Approximate values from a learned model (not calculations):

According to ML-DFT-HSE06, Nd₅Ru₂O₁₂ (space group C2/m) (remark: 4f levels left out) has a predicted E_gap of 2.15 eV.
At the ML-r²SCAN+rVV10 level, the (010) surface of BiIn3S4 (space group Cc) (from the bulk band edges) shows an IP of 5.68 eV.